Machine-learning estimates, not calculations

surrogate r2SCAN+rVV10 predicts that LaNi₂(110) grown on Ca₂Ga₂O₅(010) (remark: this method failed a lab check: work of separation) has an ideal work of separation of 2.11 J/m2.
surrogate r2SCAN+rVV10 predicts that P21/c SrNb2O6(010) on Fm-3m PbSe(110) has an ideal work of separation of 0.55 J/m2.
surrogate r2SCAN+rVV10 predicts that ruthenium(10-11) grown on cesium lead chloride (110) (remark: this method failed a lab check: work of separation) has an ideal work of separation of 1.08 J/m2.
surrogate r2SCAN+rVV10 gives vanadium aluminum carbide (10-10) grown on SrGa₄(101) an ideal work of separation of 1.77 J/m2.
surrogate r2SCAN+rVV10 predicts that lithium peroxide (0001) grown on zinc oxide (0001)A has an ideal work of separation of 1.75 J/m2.
surrogate r2SCAN+rVV10 predicts that indium(101) grown on Ti₄O₅(101) has an ideal work of separation of 2.25 J/m2.
surrogate r2SCAN+rVV10 gives palladium silicide (10-10) grown on Sr₂SnS₄(010) (remark: this method failed a lab check: work of separation) an ideal work of separation of 0.81 J/m2.
surrogate r2SCAN+rVV10 predicts that rhombohedral indium monoselenide (0001) grown on barium trisulfide (100) has an ideal work of separation of 0.32 J/m2.
surrogate r2SCAN+rVV10 gives the Ta-terminated tungsten carbide-type tantalum nitride (0001)/gallium(010) interface (remark: this method has passed no lab check, and failed one on pairs that react) an ideal work of separation of 4.02 J/m2.
surrogate r2SCAN+rVV10 gives HoTl(100) grown on VFeSb(100) (remark: this method failed a lab check: work of separation) an ideal work of separation of 3.15 J/m2.
surrogate r2SCAN+rVV10 predicts that yttrium monosilicide (001) grown on PtSb(10-10) has an ideal work of separation of 2.04 J/m2.
surrogate r2SCAN+rVV10 gives tantalum tetratelluride (100) grown on copper aluminum diselenide (110) (remark: this method failed a lab check: work of separation) an ideal work of separation of 0.28 J/m2.
surrogate r2SCAN+rVV10 predicts that Sc(0001) on NbSi2(0001) (C40 structure) (remark: this method has passed no lab check, and failed one on pairs that react) has an ideal work of separation of 3.79 J/m2.
surrogate r2SCAN+rVV10 gives PtIn₂(111) grown on calcium(100) an ideal work of separation of 1.86 J/m2.
surrogate r2SCAN+rVV10 gives P-3m1 Sb2Te(0001) on P42/mnm IrO2(101) an ideal work of separation of 1.06 J/m2.
surrogate r2SCAN+rVV10 gives tantalum disulfide (0001) grown on hafnium diboride (10-11) an ideal work of separation of 1.73 J/m2.